1. YScO₃/CaSnO₃ interface, (001) orientation, at the in-plane lattice constant of LaAl₀.₂₅Y₀.₇₅O₃: an ML model of a dielectric-dependent hybrid + spin-orbit coupling (remark: this method failed a lab check) valence band offset E_v(first layer) − E_v(second layer) 0.80 eV
2. a-Sn₀.₆Nb₀.₄O₂.₂/4H-SiC: ML-r2SCAN with hybrid band edges (remark: a learned potential made the glass; this method failed a lab check) conduction band offset (insulator relative to the semiconductor) -0.79 eV
3. amorphous Zn0.9Hf0.1O0.67N0.29 on monolayer MoTe2: ML-r2SCAN with hybrid band edges (remark: a learned potential made the glass; this method failed a lab check) conduction band offset (insulator relative to the semiconductor) 0.27 eV
4. Co₂Cr₂PtTi₉Tl₆ in Amm2, No. 38: ML-DFT (r2SCAN) estimated bandgap energy 0.00 eV
5. Sr₀.₅Pb₀.₅Zr₀.₇₅Hf₀.₂₅O₃/SrZrO₃ interface, (001) orientation, at the in-plane lattice constant of LaScO₃: an ML model of a dielectric-dependent hybrid + spin-orbit coupling (remark: this method failed a lab check) valence band offset E_v(first layer) − E_v(second layer) 1.31 eV
6. Pt2Si on AlP(001): ML-DFT (r2SCAN) areal energy density of the interface 0.71 J m⁻²
7. Al₃BeSb₃Se(110) slab in Pmn2₁, No. 31: ML-DFT (r2SCAN) IP 5.17 eV
8. AsBiMg₂N₄(010) slab in Pmn2₁, No. 31, from the bulk band edges: ML-hybrid DFT (HSE06) IP 5.14 eV